Machine-learning estimates, not calculations

With estimated HSE, we obtain for an interstitial C atom neighboring Al incorporated on the Y sublattice in cubic yttria in Ia-3 (remark: shallow levels aren't counted) an E(0/-1) - E_VBM of 3.87 eV.
Calculations on an interstitial Cu atom neighboring Mg incorporated on the Si sublattice in alpha-quartz silica with ML-predicted HSE (remark: shallow levels aren't counted) yield an E(+2/+1) - E_VBM of 0.37 eV.
With surrogate HSE, we obtain for Ta incorporated on the Zr sublattice neighboring P incorporated on the O sublattice in monoclinic zirconium dioxide (remark: shallow levels aren't counted) an E(+6/+4) - E_VBM of 2.02 eV.
Calculations on Te incorporated on the C sublattice neighboring Mg incorporated on the C sublattice in 4H-silicon carbide in P63mc with ML-predicted HSE (remark: shallow levels aren't counted) yield an E(+3/+2) - E_VBM of 0.24 eV.